Values estimated by a neural network for materials that may not exist (not calculations)

When Ti0.53Bi0.29Pb0.18Ox glass is calculated with ML-r2SCAN+rVV10 (remark: a learned potential made the glass), the density (d) is 6.5 g cm⁻³.